Estimates for ideal, clean interfaces

Q: What does surrogate r²SCAN+rVV10 give for the P-421c Pd4S(001)/P6/mmm YSi2(10-11) interface?
A: The work of separation is 3.74 J/m².

Task: estimate the surrogate r²SCAN+rVV10 result for Pca21 CoAsS(100) on Fd-3m MgAl2O4(100).
Answer: work of separation 1.59 J/m²

Task: estimate the surrogate r²SCAN+rVV10 result for the Fm-3m Pt(110)/Fm-3m Ar(100) interface (remark: this method failed a lab check: work of separation).
Answer: work of separation 0.2 J/m²

Task: estimate the surrogate r²SCAN+rVV10 result for the Im-3m K(110)/P63/mmc CuAlO2(10-10) interface (remark: this method failed a lab check: work of separation).
Answer: work of separation 0.67 J/m²

Task: estimate the surrogate r²SCAN+rVV10 result for the Fm-3m Li2Te(111)/P63/mmc LiO(10-10) interface.
Answer: work of separation 0.52 J/m²

Task: estimate the surrogate r²SCAN+rVV10 result for I41md NbAs(001) on I4/mmm In(110).
Answer: work of separation 3.38 J/m²

Q: What does surrogate r²SCAN+rVV10 give for the I41/amd HfSiO4(100)/Pmmm KAuO2(011) interface?
A: The work of separation is 0.81 J/m².

Task: estimate the surrogate r²SCAN+rVV10 result for a K(110) coating on TiAl-terminated Ti3AlC(111) (remark: this method has passed no lab check, and failed one on pairs that react).
Answer: work of separation 0.95 J/m²

Q: What does surrogate r²SCAN+rVV10 give for the R-3m HgIn(01-12)/P-31m CdAs2O6(10-10) interface (remark: this method failed a lab check: work of separation)?
A: The work of separation is 1.42 J/m².

Q: What does surrogate r²SCAN+rVV10 give for the Fm-3m YH2(111)/P63/mmc AuSn(10-11) interface?
A: The work of separation is 1.63 J/m².

Q: What does surrogate r²SCAN+rVV10 give for P6/mmm AlB2(0001) on P6/mmm MgB2(0001)?
A: The work of separation is 4.93 J/m².

Task: estimate the surrogate r²SCAN+rVV10 result for the P6/mmm LaZn5(0001)/I4/mmm Mn2Au(110) interface.
Answer: work of separation 2.7 J/m²

Q: What does surrogate r²SCAN+rVV10 give for the P6/mmm ZrB2(10-11)/I4/mmm Ba2PbO4(112) interface (remark: this method failed a lab check: work of separation)?
A: The work of separation is 2.92 J/m².

Task: estimate the surrogate r²SCAN+rVV10 result for the P6/mmm TaB2(0001)/I4/mmm Sr2TiO4(001) interface (remark: this method failed a lab check: work of separation).
Answer: work of separation 1.37 J/m²

Q: What does surrogate r²SCAN+rVV10 give for the P6/mmm VB2(10-12)/P42/mnm FeGa3(101) interface (remark: this method failed a lab check: work of separation)?
A: The work of separation is 4.28 J/m².

Q: What does surrogate r²SCAN+rVV10 give for the Pm-3m Cu3Au(110)/F-43m BN(100) interface (remark: this method failed a lab check: work of separation)?
A: The work of separation is 2.73 J/m².

Task: estimate the surrogate r²SCAN+rVV10 result for the F-43m Li2AgSb(100)/P212121 Rb2S5(001) interface.
Answer: work of separation 0.83 J/m²

Task: estimate the surrogate r²SCAN+rVV10 result for the Pm-3m FeNi3(100)/Fd-3m Gd2Ti2O7(100) interface (remark: this method failed a lab check: work of separation).
Answer: work of separation 1.7 J/m²

Task: estimate the surrogate r²SCAN+rVV10 result for the P-6m2 TaN(10-10)/P6/mmm NbB2(11-20) interface.
Answer: work of separation 2.25 J/m²

Q: What does surrogate r²SCAN+rVV10 give for the I4/m Nb5Te4(100)/R-3m Sb(0001) interface?
A: The work of separation is 0.2 J/m².

Task: estimate the surrogate r²SCAN+rVV10 result for the Pm-3m TbMg(111)/R-3m NaYS2(0001) interface (remark: this method failed a lab check: work of separation).
Answer: work of separation 0.85 J/m²

Q: What does surrogate r²SCAN+rVV10 give for P-6m2 TaN(10-10) on P6/mmm BaAg5(10-10)?
A: The work of separation is 1.71 J/m².

Task: estimate the surrogate r²SCAN+rVV10 result for the P63/mcm Nb5N6(10-12)/Fm-3m Ag(111) interface.
Answer: work of separation 1.49 J/m²

Task: estimate the surrogate r²SCAN+rVV10 result for the Pbam Bi2Al4O9(010)/P21/c LaTaO4(001) interface.
Answer: work of separation 0.96 J/m²

Q: What does surrogate r²SCAN+rVV10 give for the Cmcm CaAg(111)/C2/m Ni3Sn4(001) interface?
A: The work of separation is 1.79 J/m².

Q: What does surrogate r²SCAN+rVV10 give for the Pm-3m PrHg(110)/P63/mmc Mo2GaC(0001) interface?
A: The work of separation is 3.19 J/m².

Q: What does surrogate r²SCAN+rVV10 give for the P4/mmm CoPt(100)/Pnma TiB(210) interface?
A: The work of separation is 4.69 J/m².

Task: estimate the surrogate r²SCAN+rVV10 result for R-3m MoB2(10-11) on Fm-3m Ag(111).
Answer: work of separation 2.46 J/m²

Task: estimate the surrogate r²SCAN+rVV10 result for a Ca(001) coating on Ta2O5(110) (remark: this method failed a lab check: a work of adhesion's change between two substrates).
Answer: work of separation 1.84 J/m²

Task: estimate the surrogate r²SCAN+rVV10 result for a CuPd(110) coating on HfSi2(101) (remark: this method has passed no lab check, and failed one on pairs that react).
Answer: work of separation 3.45 J/m²

Q: What does surrogate r²SCAN+rVV10 give for the P4/mmm TiAlN2(001) [rock salt (100)]/Cmcm CaAg(001) interface?
A: The work of separation is 1.23 J/m².

Q: What does surrogate r²SCAN+rVV10 give for the Pm-3m SrTl(111)/Fm-3m Rh(111) interface?
A: The work of separation is 2.84 J/m².